These calculated values have been blurred a little, so none is exact.

According to approximate r2SCAN, the relative energy of the most stable configuration found at 3.75 Å separation (q = -1, closest pair set to zero) for Ca on Zr's site next to F on O's site in monoclinic ZrO2 (P21/c) equals 0.5 eV.
Estimated relative energy of the most stable configuration found at 5.37 Å separation (q = -2, closest pair set to zero) for Ca on La's site next to Ca on La's site in rhombohedral LaAlO3 (R-3c) (approximate r2SCAN): about 0.01 eV.
At the approximate r2SCAN level, the relative energy of the most stable configuration found at 3.61 Å separation (q = +1, closest pair set to zero) for the V_O–Ga_Zr complex in monoclinic ZrO₂ (#14) is about 0.87 eV.
For the relative energy of the most stable configuration found at 4.01 Å separation (q = +1, closest pair set to zero) of N on Ge's site next to Sn on Ge's site in diamond-cubic Ge (Fd-3m), approximate r2SCAN yields about 0.60 eV.
